formula; space group; case; theory; remark; result
La6Sb2Al; Fm-3m; -; ML-r2SCAN meta-GGA; -; energy of formation -0.7 eV per atom
glassy (SiO2)0.611(Al2O3)0.257(Y2O3)0.132; -; -; ML-r2SCAN meta-GGA; a learned potential made the glass; formation energy -3.2 eV/atom
Sc2InNiGe2AuC; P4/mmm; (001) surface; ML-r2SCAN meta-GGA; -; work function 4.5 eV
La3In/GaP(100); -; -; ML-r2SCAN with HSE06 band edges; this method failed a lab check; electron barrier 0.8 eV
HfRh3 on CdTe(001); -; -; ML-r2SCAN meta-GGA; -; interface energy 0.7 J/m²
SrP8N14; Cmcm; -; ML-r2SCAN meta-GGA; without LO-TO splitting; top optical phonon 1402 cm⁻¹
P63/mmc Hf3Al3C5(0001) on P4/mmm CoPt(001), fit 2; -; -; ML-r2SCAN+rVV10; this method failed a lab check; work of separation 4.0 J/m²
orthorhombic Ge2N2O; No. 36; nitrogen on the oxygen site (N_O); ML-r2SCAN meta-GGA; further charges may be stable; transition level above valence band (0/-1) 2.2 eV
MgSTe (Te fraction 0.1875)/Al0.875Ga0.125As0.3125Sb0.6875 heterojunction, pseudomorphic on MgS(001); -; -; ML-HSE06 + SOC; this method failed a lab check; hole barrier from the first layer into the second -2.0 eV
(311) double perovskite Ba2CaMoO6 surface; -; -; ML-r2SCAN meta-GGA; -; surface energy 1.1 J/m²
(11-21) trigonal O2Rh6Sb surface; No. 162; -; ML-r2SCAN meta-GGA; -; work function 4.9 eV
HfSi3/HfO2, with 7 O/nm² at the interface; -; -; ML-r2SCAN meta-GGA; "a learned potential made the glass; this method failed a lab check"; effective work function 3.8 eV
Sr2PtTiO6; P21/c; -; ML-r2SCAN meta-GGA; -; hole mass 2.5 m_e
Mn2In2O7; Fd-3m; In migration by the vacancy mechanism, charge: 3, path: the easiest; ML-HSE06 on a learned potential's paths; -; migration barrier 2.0 eV
cubic OsTeZr; No. 216; -; ML-r2SCAN meta-GGA; -; electronic permittivity by r2SCAN 17
rhombohedral Ca2O16Pt7; No. 148; for T = 300 K; ML-r2SCAN meta-GGA; -; isotopically pure lattice thermal conductivity 19 W/(m K)
K2Sc(CO3)(PO4); P21/m; -; ML-r2SCAN meta-GGA; -; energy of formation -2.6 eV per atom
α-Ta(111)/tetragonal Bi2O2Se(101) interface; -; -; ML-r2SCAN+rVV10 with HSE06 band edges; this method failed a lab check; electron barrier -0.7 eV
Pd(001) in contact with TiAl-terminated Ti3AlC(001) (antiperovskite structure); -; -; ML-r2SCAN+rVV10; this method failed a lab check; work of separation 4.8 J/m²
Cu2MgSiTe4; I-42m; interstitial H; an ML model of the study of a defect (r2SCAN+rVV10, against HSE06's band edges); further charges may be stable; defect's formation energy in mid-gap, under the growth that favours it 1.5 eV
monoclinic CoO6PtSr3; No. 15; -; ML-r2SCAN+U; -; mean electron mass 8 electron masses
tetragonal AlNi3Ta2; No. 123; -; ML-r2SCAN meta-GGA; -; predicted band gap 0.0 eV
hexagonal BeO(10-10) grown on orthorhombic YF3(010); -; -; ML-r2SCAN+rVV10 with HSE06 band edges; -; valence offset (film less substrate) 2.7 eV
melt-quenched amorphous Ni43W38Ta8B11; -; -; ML-r2SCAN meta-GGA; "a learned potential made the glass; the modulus is about 15% above a fully relaxed glass's"; Young's modulus 192 GPa
Hf3Sn on amorphous SiO2; -; -; ML-r2SCAN meta-GGA; "a learned potential made the glass; this method failed a lab check"; effective work function 4.0 eV
Ba0.5Pb0.5Hf0.5Sn0.5O3/SrSnO3 on Sr0.5Pb0.5SnO3(001); -; -; an ML model of a dielectric-dependent hybrid + SOC; this method failed a lab check; hole barrier from the first layer into the second 0.8 eV
Cmc21 Bi2SiO5(100) on P-43m Cu3VS4(100); -; -; ML-r2SCAN+rVV10 with HSE06 band edges; -; valence offset (film less substrate) -2.0 eV
W(110) in contact with NaF(001) (rock salt structure); -; -; ML-r2SCAN+rVV10; this method failed a lab check; work of separation 0.4 J/m²
HfTiV4Mo2O20; P1; -; ML-r2SCAN meta-GGA; -; electronic permittivity 4.5
CuPd(110) in contact with Nb2O5(100) (B-type pentoxide structure); -; -; ML-r2SCAN+rVV10 with HSE06 band edges; -; electron barrier 0.5 eV
two-layer TaFeTe2; -; -; ML-r2SCAN+rVV10; this method failed a lab check; work of separation 0.36 J/m²
tetragonal CaIrO6Ta; No. 102; for T = 300 K; ML-r2SCAN+U; -; isotopically pure lattice thermal conductivity 7 W/(m K)